{"formula": "N7Sc3Ti4", "sg": "R3", "case": "neutral Sc vacancy (V_Sc), Sc-rich", "xc": "ML-r²SCAN", "E_f [eV]": 3.81}
{"formula": "Be2N3Nb", "sg": "Cmc2_1", "case": "neutral N vacancy (V_N), N-rich", "xc": "ML-r2SCANh", "E_f [eV]": 3.69}